Estimated by a model fitted to DFT

| Compound | Functional | Remark | Result |
|---|---|---|---|
| defect chalcopyrite ZnAl2Te4(100) on top of stannite Ag2ZnSnS4(110) | ML-estimated r2SCAN+rVV10 | - | work per unit area to separate the interface into two free surfaces 0.45 J/m^2 |
| R-3m Bi2Se3(0001) on I222 Ag2BaSnSe4(010) | ML-estimated r2SCAN+rVV10 | - | work per unit area to separate the interface into two free surfaces 0.23 J/m^2 |
| hexagonal NiAs(10-11) on top of orthorhombic V2MoO8(010) | ML-estimated r2SCAN+rVV10 | this method failed a lab check: work of separation | work per unit area to separate the interface into two free surfaces 1.36 J/m^2 |
| cubic TmAu(110) on top of orthorhombic Sr2Nb2O7(010) | ML-estimated r2SCAN+rVV10 | this method failed a lab check: work of separation | work per unit area to separate the interface into two free surfaces 1.54 J/m^2 |
| rhombohedral Sr2NBr(10-14) on top of monoclinic As2Se3(010) | ML-estimated r2SCAN+rVV10 | - | work per unit area to separate the interface into two free surfaces 0.54 J/m^2 |
| orthorhombic CaZrO3(010) on top of orthorhombic Ba2PdF6(100) | ML-estimated r2SCAN+rVV10 | - | work per unit area to separate the interface into two free surfaces 1.48 J/m^2 |
| rhombohedral Al2O3(01-12) on top of tetragonal PtS(112) | ML-estimated r2SCAN+rVV10 | - | work per unit area to separate the interface into two free surfaces 0.96 J/m^2 |
| Pm-3m LuPd(110) on P63mc ZnO(10-10) | ML-estimated r2SCAN+rVV10 | this method failed a lab check: work of separation | work per unit area to separate the interface into two free surfaces 2.21 J/m^2 |
| rock-salt ThSe(100) on top of cubic YbHg(100) | ML-estimated r2SCAN+rVV10 | - | work per unit area to separate the interface into two free surfaces 1.2 J/m^2 |
| rhombohedral CaCO3(0001) on top of orthorhombic ScAlO3(110) | ML-estimated r2SCAN+rVV10 | - | work per unit area to separate the interface into two free surfaces 1.67 J/m^2 |
| Fm-3m Pt(111) on Pm-3n V3Ge(110) | ML-estimated r2SCAN+rVV10 | - | work per unit area to separate the interface into two free surfaces 6 J/m^2 |
| C15 LuIr2(111) on top of hexagonal Pt2Ge(10-10) | ML-estimated r2SCAN+rVV10 | - | work per unit area to separate the interface into two free surfaces 4.13 J/m^2 |
| cubic LaNi2(111) on top of hexagonal GaS(0001) | ML-estimated r2SCAN+rVV10 | this method failed a lab check: work of separation | work per unit area to separate the interface into two free surfaces 0.94 J/m^2 |
| Pmmn TaNi3(001) on Pna21 ZnGeN2(100) | ML-estimated r2SCAN+rVV10 | this method failed a lab check: work of separation | work per unit area to separate the interface into two free surfaces 2.98 J/m^2 |
| Cr(110) bonded to SrVO3(110) | ML-estimated r2SCAN+rVV10 | this method has passed no lab check, and failed one on pairs that react | reversible work per unit area to separate the interface into two free surfaces 2.36 J/m^2 |
| Fm-3m Ir(110) on Fd-3m Ge(100) | ML-estimated r2SCAN+rVV10 | this method failed a lab check: work of separation | work per unit area to separate the interface into two free surfaces 4.21 J/m^2 |
| I4/mcm Zr2Si(101) on P63/mmc Ta3AlC2(0001) | ML-estimated r2SCAN+rVV10 | - | work per unit area to separate the interface into two free surfaces 4.03 J/m^2 |
| rhombohedral Ni3Se2(10-11) on top of hexagonal Hf(10-11) | ML-estimated r2SCAN+rVV10 | - | work per unit area to separate the interface into two free surfaces 3.42 J/m^2 |
| Pm-3n Nb3Sn(110) on Pnma TiSi(001) | ML-estimated r2SCAN+rVV10 | - | work per unit area to separate the interface into two free surfaces 4.14 J/m^2 |
| cubic LuRh2(110) on top of tetragonal Pd4S(001) | ML-estimated r2SCAN+rVV10 | - | work per unit area to separate the interface into two free surfaces 3.87 J/m^2 |
| rhombohedral Bi4Se3(0001) on top of tetragonal TiGa3(112) | ML-estimated r2SCAN+rVV10 | - | work per unit area to separate the interface into two free surfaces 0.84 J/m^2 |
| cubic GaN(110) on top of orthorhombic KO(111) | ML-estimated r2SCAN+rVV10 | - | work per unit area to separate the interface into two free surfaces 0.46 J/m^2 |
| cubic VH2(110) on top of orthorhombic Ag2SO4(011) | ML-estimated r2SCAN+rVV10 | this method failed a lab check: work of separation | work per unit area to separate the interface into two free surfaces 1.63 J/m^2 |
| Fd-3m Fe3O4(100) on F-43m ZnTe(110) | ML-estimated r2SCAN+rVV10 | this method failed a lab check: work of separation | work per unit area to separate the interface into two free surfaces 0.57 J/m^2 |
| fcc Rh(111) on top of tetragonal MoO2(101) | ML-estimated r2SCAN+rVV10 | - | work per unit area to separate the interface into two free surfaces 2.57 J/m^2 |
| MAX-phase V2GaC(0001) on top of cubic ScAl3(100) | ML-estimated r2SCAN+rVV10 | - | work per unit area to separate the interface into two free surfaces 4.25 J/m^2 |
| ZrSi2-type HfGe2(010) on top of cubic NbO(100) | ML-estimated r2SCAN+rVV10 | - | work per unit area to separate the interface into two free surfaces 3.49 J/m^2 |
| hexagonal MoC(10-10) on top of cubic ScPt3(110) | ML-estimated r2SCAN+rVV10 | - | work per unit area to separate the interface into two free surfaces 4.48 J/m^2 |
| hexagonal HfB2(0001) on top of cubic LaMg2(111) | ML-estimated r2SCAN+rVV10 | - | work per unit area to separate the interface into two free surfaces 4.47 J/m^2 |
| cubic Fe(110) on top of ε-GaSe(0001) | ML-estimated r2SCAN+rVV10 | this method failed a lab check: work of separation | work per unit area to separate the interface into two free surfaces 0.82 J/m^2 |
| I41/amd YSi2(103) on P6/mmm BaAg5(10-10) | ML-estimated r2SCAN+rVV10 | - | work per unit area to separate the interface into two free surfaces 1.53 J/m^2 |
| orthorhombic V3B4(112) on top of γ′-Cu3Al(001) | ML-estimated r2SCAN+rVV10 | - | work per unit area to separate the interface into two free surfaces 3.16 J/m^2 |